All results below come from a machine-learned surrogate that estimates what the named method would give; none is a calculation or measurement. Some random noise has been added.

Within the ML-estimated r2SCAN approximation, the interfacial dopant segregation energy for the germanium-on-Si substitution at the interface of Pt2Ga3 (relaxed from COD 7221119) on Si(111) (remark: an idealized interface) takes the value 0.0 eV.
Turning to Cu on Hf's site next to Si on Zr's site in HfZrO4 (Pc, an ordered alloy), the ML-estimated HSE06 binding energy for neutral pair from neutral constituents (isolated defects minus complex) amounts to about 0.5 eV.
Applied to Ag on N's site next to interstitial S in sinoite (Si2N2O), ML-estimated HSE06 gives the binding energy (positive if they attract) (between neutral defects) as about 4.33 eV.
This section concerns one chlorine atom in an interstitial position placed at the Sb (arsenic type)-on-Si(111) interface (remark: an idealized interface), whose segregation energy in ML-estimated r2SCAN is about -4.41 eV.
Modelling As replacing O adjacent to Bi replacing Zn in wurtzite zinc(II) oxide (P6_3mc) with ML-estimated HSE06, one finds that the binding energy (positive if they attract) (between neutral defects) is 2.2 eV.
The ML-estimated r²SCAN+rVV10 functional places the relaxed work of separation (cost per unit area of detaching the film, with the impurity on the more favourable face) for Cr(110)/Pd2Si(11-21) with hydrogen at an areal density of 4.7 nm^-2 between film and substrate (remark: this method has passed no lab check, and failed one on pairs that react) at 3.0 J/m^2.
Within the ML-estimated r2SCAN approximation, the bulk-to-interface segregation energy for an interstitial boron atom at the interface of Si(110) with an overlayer of EuSi2 (ThSi2 type) (remark: an idealized interface) takes the value about -3.5 eV.
